ML estimates for known or invented materials (not calculations)

| crystal | space group | method | imaginary part of the interband dielectric function at 5 eV |
|---|---|---|---|
| Ca4Ir16Nb8P7Pd8Si14 | P4/mmm | ML-r2SCAN | 10 |
| As2RbRh2 | I4/mmm | ML-r2SCAN | 5.4 |
| Hf6N5O3Sc6 | P3m1 | ML-r2SCAN | 5.6 |
| Ag3BaZn2 | Cmcm | ML-r2SCAN | 4.1 |
| As3Ga2Nb5NiTa | Cm | ML-r2SCAN | 12 |
| SeY2Zr | Cmcm | ML-r2SCAN | 6.8 |
| Ag2GaSc | P6_3/mmc | ML-r2SCAN | 6.9 |
| Ca3La4Sc4Zn | Pc | ML-r2SCAN | 3.5 |
| CeLaPt8Sb | Amm2 | ML-r2SCAN | 8 |
| Al2LaSb3 | Immm | ML-r2SCAN | 9 |
| CrFe6Pb | R-3m | ML-r2SCAN | 7.5 |
| CaCr4Si2 | I4/mmm | ML-r2SCAN | 8.4 |
| CuGa2Pt | Cmcm | ML-r2SCAN | 7.9 |
| MoSc2Si8Ti2Zr7 | Cmm2 | ML-r2SCAN | 10 |
| CaAl2In3 | P2/m | ML-r2SCAN | 2.9 |
| AgPt5 | Pmmn | ML-r2SCAN | 4.6 |
| P4Pt3Rh | P2/m | ML-r2SCAN | 10 |
| B4GdNb | P6/mmm | ML-r2SCAN | 9 |
| NbV2Sn9 | P4/mmm | ML-r2SCAN | 9 |
| MgSc3Zn12 | P4/mmm | ML-r2SCAN | 7.7 |
| LaZnGaSiPt2 | I4/m | ML-r2SCAN | 8.0 |
| Al4Pt6Rh8Sc2Th | C2/m | ML-r2SCAN | 8.5 |
| Ga2Pd3Y3 | Cmcm | ML-r2SCAN | 6.7 |
| Ca2IrSi | Pmm2 | ML-r2SCAN | 4.7 |